# Surrogate-model predictions for materials that may not exist (not simulated directly)

With ML-r2SCAN+rVV10 with HSE06 band edges, we obtain for the rhombohedral Sr$_3$P$_2$O$_8$ (0001)/trigonal HfSe$_2$ (0001) heterojunction a VBM of the film relative to the substrate of -0.25 eV.

Calculations on the rhombohedral Sr$_2$NBr (10-14)/cubic BN (110) heterojunction with ML-r2SCAN+rVV10 with HSE06 band edges yield a VBM of the film relative to the substrate of 2.16 eV.

With ML-r2SCAN+rVV10 with HSE06 band edges, we obtain for the cubic PbS (100)/orthorhombic PtO$_2$ (100) heterojunction, lattice match 2 a VBM of the film relative to the substrate of 1.07 eV.

With ML-r2SCAN+rVV10 with HSE06 band edges, we obtain for the orthorhombic BeAl$_2$O$_4$ (100)/rhombohedral SrCN$_2$ (11-20) heterojunction a VBM of the film relative to the substrate of -1.43 eV.

Calculations on the cubic KCl (100)/tetragonal BaMoO$_4$ (101) heterojunction with ML-r2SCAN+rVV10 with HSE06 band edges yield a VBM of the film relative to the substrate of 0.08 eV.

With ML-r2SCAN+rVV10 with HSE06 band edges, we obtain for the tetragonal SnO$_2$ (110)/hexagonal LaSeF (10-12) heterojunction, lattice match 2 a VBM of the film relative to the substrate of -2.11 eV.

With ML-r2SCAN+rVV10 with HSE06 band edges, we obtain for the rhombohedral NaHoS$_2$ (10-14)/rhombohedral Cs$_2$O (10-14) heterojunction, lattice match 2 (remark: 4f levels left out) a VBM of the film relative to the substrate of -0.46 eV.

With ML-r2SCAN+rVV10 with HSE06 band edges, we obtain for the trigonal SrMg$_2$Bi$_2$ (10-11)/tetragonal Li$_2$CN$_2$ (101) heterojunction a VBM of the film relative to the substrate of 3.13 eV.

Calculations on the monoclinic ZnSiO$_3$ (100)/cubic MgSc$_2$S$_4$ (100) heterojunction with ML-r2SCAN+rVV10 with HSE06 band edges yield a VBM of the film relative to the substrate of -1.66 eV.

With ML-r2SCAN+rVV10 with HSE06 band edges, we obtain for the hexagonal GaN (11-20)/tetragonal ZnSnAs$_2$ (100) heterojunction a VBM of the film relative to the substrate of -1.62 eV.

Calculations on the cubic ZrO$_2$ (110)/orthorhombic MgB$_4$ (101) heterojunction, lattice match 2 with ML-r2SCAN+rVV10 with HSE06 band edges yield a VBM of the film relative to the substrate of -4.23 eV.

Calculations on P63mc ZnS(0001)A on P63/mmc InGaO3(11-20) with ML-r2SCAN+rVV10 with HSE06 band edges yield a VBM of the film relative to the substrate of 1.27 eV.

Calculations on the cubic ZnTe (110)/rhombohedral NaInS$_2$ (10-14) heterojunction with ML-r2SCAN+rVV10 with HSE06 band edges yield a VBM of the film relative to the substrate of 1.53 eV.

With ML-r2SCAN+rVV10 with HSE06 band edges, we obtain for the tetragonal XeIF$_7$ (110)/tetragonal NiF$_2$ (100) heterojunction a VBM of the film relative to the substrate of -1.14 eV.

With ML-r2SCAN+rVV10 with HSE06 band edges, we obtain for the cubic AlP (110)/monoclinic La$_2$SiO$_5$ (010) heterojunction a VBM of the film relative to the substrate of 2.50 eV.

With ML-r2SCAN+rVV10 with HSE06 band edges, we obtain for the hexagonal MoS$_2$ (0001)/cubic Si (110) heterojunction, lattice match 3 a VBM of the film relative to the substrate of -0.04 eV.